Estimates for ideal, clean interfaces

Pmc21 AlGaN2(110) [wurtzite (10-10)] on Pnma BaCO3(001) / ML-predicted r2SCAN+rVV10 / work of separation 1.3 J/m2
film of TbHg(111) on palladium diantimonide (111) / ML-predicted r2SCAN+rVV10 / work of separation 2.85 J/m2
Im-3m Na(100) on P21/c As2S3(010) / ML-predicted r2SCAN+rVV10 (remark: this method failed a lab check: work of separation) / work of separation 1.28 J/m2
Fm-3m Ag(100) on P63/mmc NiSb(10-10) / ML-predicted r2SCAN+rVV10 / work of separation 1.4 J/m2